The ML-estimated formation enthalpy of YbPd2 is -0.81 eV/atom at ambient temperature.